Estimates, from a fitted model

# ML-estimated fundamental gap [eV]; ML-estimated total thermal conductivity [W/(cm K)]; ML-estimated Debye temperature [K]
CsAlSe2 = 3.70 0.0104 137
HBr3 = 2.47 0.0090 121
Al0.09Ga0.91Sb = 0.83 0.128 273
Pr0.6Dy0.4MnPO = 0.81 0.0360 296
ErK3Se3 = 2.61 0.0132 183
HoBaAgS3 = 2.55 0.0109 250
I-4 BeMg4Se5 = 4.25 0.0436 291
VP2NO7 = 2.39 0.0260 400